Estimated by a model fitted to DFT

When one Te atom in place of a host N atom as a nearest neighbour of Ge occupying one Ga site in wurtzite GaN in P63mc is calculated with ML-HSE06, the energy lowering upon pairing, Ge_Ga(+1) + Te_N(+1) → Ge_Ga–Te_N(+2) is -0.57 eV.
When Te on the O sublattice with substitutional N on the O site as its nearest neighbour in monoclinic HfO2 is calculated with ML-predicted HSE06, the neutral complex dissociation energy is 1.14 eV.
When a nitrogen atom occupying an arsenic site next to interstitial fluorine in zinc-blende GaAs is calculated with estimated HSE06, the neutral complex dissociation energy is 0.49 eV.
We ran ML-predicted HSE06 on a complex of Cd at a Zn site and the Ga vacancy in crystalline InGaZnO4, with Ga and Zn ordered in rows and found that its complex binding energy with E_F at the conduction band's bottom is 0.09 eV.
We ran surrogate HSE06 on the Nb_Ge substitutional defect adjacent to the La-on-Ge substitution in rutile GeO2 and found that its binding energy (attraction positive) for La_Ge(+1) + Nb_Ge(+1) → La_Ge–Nb_Ge(+2) is 0.18 eV.
We ran surrogate HSE06 on a H interstitial beside an As_N substitution in wurtzite AlN in P63mc and found that its complex binding energy, As_N(0) + H_i(-1) → As_N–H_i(-1) is 0.28 eV.